Predictions of a model fitted to DFT for possibly hypothetical materials (not calculations)

ML-r2SCAN run on Ra4O3F (R3m) finished: imaginary dielectric function ε_2 (interband only) at 0.5 eV = 2.16
ML-r2SCAN run on BiIn5Ti2 (Pbam) finished: imaginary dielectric function ε_2 (interband only) at 0.5 eV = 83
ML-r2SCAN run on AlPt3Y2 (P6_3/mmc) finished: imaginary dielectric function ε_2 (interband only) at 0.5 eV = 62
ML-r2SCAN run on W3Ti5MgY3C9 (R-3m) finished: imaginary dielectric function ε_2 (interband only) at 0.5 eV = 45.2
ML-r2SCAN run on Ba3La4Hf16Cu (P-6m2) finished: imaginary dielectric function ε_2 (interband only) at 0.5 eV = 67
ML-r2SCAN run on PdCu3Mg10Sr (Pmmm) finished: imaginary dielectric function ε_2 (interband only) at 0.5 eV = 129
ML-r2SCAN run on GaPt2Sr2 (C2/c) finished: imaginary dielectric function ε_2 (interband only) at 0.5 eV = 50
ML-r2SCAN run on SrCaGa4 (Immm) finished: imaginary dielectric function ε_2 (interband only) at 0.5 eV = 20.7
ML-r2SCAN run on Ir9W2Ti (C2/m) finished: imaginary dielectric function ε_2 (interband only) at 0.5 eV = 61
ML-r2SCAN run on Ga12RuY4 (Im-3m) finished: imaginary dielectric function ε_2 (interband only) at 0.5 eV = 107
ML-r2SCAN run on Ca3Sr7Ba2 (P2/m) finished: imaginary dielectric function ε_2 (interband only) at 0.5 eV = 67
ML-r2SCAN run on AuGeIrSe3 (Cmcm) finished: imaginary dielectric function ε_2 (interband only) at 0.5 eV = 18.7